Machine-learning estimates, not calculations

At the ML-HSE06 level, P_O + V_O complex in the +1 charge state in bixbyite In2O3 shows a kinetic barrier to long-range diffusion of 2.28 eV. At the surrogate HSE06 level, Au interstitial carrying total charge +3 in YF3 [Pnma] (orthorhombic) shows a kinetic barrier to long-range diffusion of 2.01 eV. According to ML-predicted r2SCAN, Cl_O bound to a nearest-neighbour O vacancy in the +1 charge state in rock-salt MgO has an activation energy for migration of 4.63 eV. At the ML-HSE06 level, Hf migration by the interstitial mechanism in SnO [P4/nmm] (tetragonal, charge 0) shows an activation energy for migration of 1.37 eV.